## Mg8SbAs3O18 in P-3c1
ML-r²SCAN results
low-frequency dielectric constant: 9.6

## non-crystalline Se-As-Sb (38 at.% As and 4 at.% Sb, balance Se)
ML-r2SCAN+rVV10 results
remark: a learned potential made the glass
tensile modulus: 15.5 GPa